Machine-learning estimates, not calculations

Task: estimate the surrogate HSE06 result for a pair made of Au at a substitutional site and S at a substitutional site in Ge.
Answer: binding energy (positive if they attract) (Au_Ge(-1) + S_Ge(0) → Au_Ge–S_Ge(-1)) 1.5 eV

Q: What does surrogate HSE06 give for a pair made of an In-for-Zr substitution and a Sc-for-Zr substitution in monoclinic ZrO<sub>2</sub> [No. 14]?
A: The binding energy (positive if they attract) (In_Zr(-1) + Sc_Zr(-1) → In_Zr–Sc_Zr(-2)) is -0.14 eV.

Q: What does ML-HSE06 give for Ga on Ca's site next to O on F's site in CaF2 [Fm-3m]?
A: The binding energy (positive if they attract) (between neutral defects) is 4.93 eV.

Q: What does ML-HSE06 give for a pair made of a Si-for-In substitution and interstitial Co in InP?
A: The binding energy (positive if they attract) (Fermi level at mid-gap) is -0.29 eV.

Q: What does ML-HSE06 give for a pair made of an Au-for-C substitution and a Mg-for-Si substitution in 4H-SiC?
A: The binding energy (positive if they attract) (Au_C(0) + Mg_Si(-2) → Au_C–Mg_Si(-2)) is 1.23 eV.

Task: estimate the estimated HSE06 result for a pair made of a C-for-As substitution and a Mo-for-Ga substitution in GaAs.
Answer: binding energy (positive if they attract) (between neutral defects) 1.21 eV

Task: estimate the ML-predicted HSE06 result for interstitial Cu next to interstitial Li in HfO2 [Pca21].
Answer: binding energy (positive if they attract) (Cu_i(-1) + Li_i(-1) → Cu_i–Li_i(-2)) 0.64 eV

Q: What does ML-estimated HSE06 give for a pair made of Ga on the O site and a Te-for-O substitution in ZnGaInO<sub>4</sub> [No. 10] (chemically ordered alloy)?
A: The binding energy (positive if they attract) (Ga_O(0) + Te_O(0) → Ga_O–Te_O(0)) is 0.92 eV.